Predictions of a model fitted to DFT for real and hypothetical materials (not calculations):

When rhombohedral Sr4Se3 (space group R-3m, no. 166) is calculated with ML-r2SCAN, the E_f is -1.99 eV/atom.

When interstitial O in Sm2Mo3O12 (space group I4cm) is calculated with ML-HSE06 (remark: further charges may be stable; 4f levels left out), the donor level (+1/0) above Ev is 1.41 eV.

When orthorhombic CuAg14Mn (space group Amm2, no. 38) is calculated with ML-r2SCAN, the unscreened plasma frequency is 6.40 eV.

We ran ML-r2SCAN on a-HfO2 with a crystalline Ag3MoN4 overlayer, with 4.5 interfacial O atoms per nm² (remark: a learned potential made the glass) and found that its rigid work of separation is 2.71 J/m².

When β-Al0.75Ga1.25O3/β-Al1.25Ga0.75O3, strained to β-Ga2O3 (001) is calculated with an ML model of a dielectric-dependent hybrid + spin-orbit coupling (remark: this method failed a lab check), the conduction band step from β-Al0.75Ga1.25O3 to β-Al1.25Ga0.75O3 is 0.46 eV.

We ran ML-r²SCAN with HSE06 band edges on a lithium dopant on a zinc site in tetragonal ZnLa2BaS5 (space group I4/mcm, no. 140) (growth conditions most conducive to defect formation) (remark: further charges may be stable) and found that its defect formation energy at mid-gap is -0.15 eV.

When monoclinic PuYLi2Te4 (space group P2/m, no. 10) is calculated with ML-r²SCAN+rVV10 and PBEsol+U, the electronic dielectric constant is 9.2.

We ran ML-r2SCAN on tetragonal WTaNiO6 (space group P42nm, no. 102) (remark: without LO-TO splitting) and found that its top zone-centre optical mode is 883 cm⁻¹.

We ran ML-HSE06 on Sn3Ge2MoO12 (space group Immm) and found that its estimated Eg is 1.78 eV.

When hexagonal Sc3CsO5 (space group P-6m2, no. 187) is calculated with ML-r²SCAN+rVV10, the bulk modulus B0 is 113 GPa.

When SrSn0.25Ti0.75O3/PbTi0.25Ge0.75O3 on LaAl0.75Ga0.25O3(001) is calculated with an ML model of a dielectric-dependent hybrid + spin-orbit coupling (remark: this method failed a lab check), the conduction band step from SrSn0.25Ti0.75O3 to PbTi0.25Ge0.75O3 is 0.03 eV.

When monoclinic Ba2OsS6 (space group Pc, no. 7) is calculated with ML-r²SCAN+U, the bulk modulus B0 is 35.9 GPa.